Properties predicted by machine learning for known or invented materials (not simulated directly):

Compound & Theory & Remark & Conduction band discontinuity ΔE_c (positive if higher in the second layer) [eV] \\
\hline
β-Y2O3/β-Ga0.75Al1.25O3 heterostructure, (001) orientation, at the in-plane lattice constant of β-Ga2O3 & an ML model of a dielectric-dependent hybrid with spin–orbit coupling & this method failed a lab check & -0.69 \\
Bi0.5La0.5AlO3/Y0.5La0.5LuO3 heterostructure, (001) orientation, at the in-plane lattice constant of LSAT & an ML model of a dielectric-dependent hybrid with spin–orbit coupling & this method failed a lab check & 2.58 \\
β-In0.25Al0.75GaO3/β-Ga0.5Al1.5O3 heterostructure, (010) orientation, at the in-plane lattice constant of β-Ga2O3 & an ML model of a dielectric-dependent hybrid with spin–orbit coupling & this method failed a lab check & 0.95 \\
Pb0.5Ba0.5TiO3/LaSc0.5Ga0.5O3 heterostructure, (001) orientation, at the in-plane lattice constant of LaScO3 & an ML model of a dielectric-dependent hybrid with spin–orbit coupling & this method failed a lab check & 3.05 \\
Pb0.5Sr0.5HfO3/SrHfO3 heterostructure, (001) orientation, at the in-plane lattice constant of SrTiO3 & an ML model of a dielectric-dependent hybrid with spin–orbit coupling & this method failed a lab check & 1.12 \\
KTaO3/PbSnO3 on BaTiO3(001) & an ML model of a dielectric-dependent hybrid with spin–orbit coupling & this method failed a lab check & -0.02 \\
Sr0.5Pb0.5Sn0.75Ti0.25O3/NaNbO3 heterostructure, (001) orientation, at the in-plane lattice constant of La0.5Bi0.5AlO3 & an ML model of a dielectric-dependent hybrid with spin–orbit coupling & this method failed a lab check & -1.34 \\
BaHf0.5Sn0.5O3/KTaO3 on AgTa0.75Nb0.25O3(001) & an ML model of a dielectric-dependent hybrid with spin–orbit coupling & this method failed a lab check & -2.83 \\